Calculated results with some random noise added

orthorhombic hafnium(IV) oxide (#29), Al substitutional on Hf next to a Sr substitutional on Hf (AlHf–SrHf); approximate HSE; binding energy (positive if they attract) (Fermi level at mid-gap) 0.2 eV